{"formula": "Pt₃Sn in contact with a-Al₂O₃", "xc": "ML-r2SCAN", "remark": "a learned potential made the glass; this method failed a lab check", "effective workfunction Φ_eff [eV]": 4.98}
{"formula": "HfRe in contact with a-HfO₂", "xc": "ML-r2SCAN", "remark": "a learned potential made the glass; this method failed a lab check", "effective workfunction Φ_eff [eV]": 3.59}
{"formula": "largely disordered CuTi in contact with a-ZrO₂, with 7 interfacial O atoms per nm²", "xc": "ML-r2SCAN", "remark": "a learned potential made the glass; this method failed a lab check", "effective workfunction Φ_eff [eV]": 3.77}
{"formula": "largely disordered LuTi in contact with a-Al₂O₃", "xc": "ML-r2SCAN", "remark": "a learned potential made the glass; this method failed a lab check", "effective workfunction Φ_eff [eV]": 3.29}
{"formula": "crystalline PtC in contact with a-HfO₂, with 7 interfacial O atoms per nm²", "xc": "ML-r2SCAN", "remark": "a learned potential made the glass; this method failed a lab check", "effective workfunction Φ_eff [eV]": 5.07}
{"formula": "crystalline Hf₃TiN₄ in contact with a-SiO₂", "xc": "ML-r2SCAN", "remark": "a learned potential made the glass; this method failed a lab check", "effective workfunction Φ_eff [eV]": 4.75}
{"formula": "W₃Mo in contact with a-ZrO₂, with 7 interfacial O atoms per nm²", "xc": "ML-r2SCAN", "remark": "a learned potential made the glass; this method failed a lab check", "effective workfunction Φ_eff [eV]": 4.23}
{"formula": "crystalline Hf₃NbN₄ in contact with a-Al₂O₃, with 7 interfacial O atoms per nm²", "xc": "ML-r2SCAN", "remark": "a learned potential made the glass; this method failed a lab check", "effective workfunction Φ_eff [eV]": 4.90}
{"formula": "Mo₃Lu in contact with a-SiO₂", "xc": "ML-r2SCAN", "remark": "a learned potential made the glass; this method failed a lab check", "effective workfunction Φ_eff [eV]": 3.54}
{"formula": "crystalline IrRu on amorphous HfO2", "xc": "ML-r2SCAN", "remark": "a learned potential made the glass; this method failed a lab check", "effective workfunction Φ_eff [eV]": 4.79}
{"formula": "Ti₃Y in contact with a-HfSiO₄", "xc": "ML-r2SCAN", "remark": "a learned potential made the glass; this method failed a lab check", "effective workfunction Φ_eff [eV]": 3.72}
{"formula": "largely disordered Al₃Ir in contact with a-Al₂O₃", "xc": "ML-r2SCAN", "remark": "a learned potential made the glass; this method failed a lab check", "effective workfunction Φ_eff [eV]": 3.63}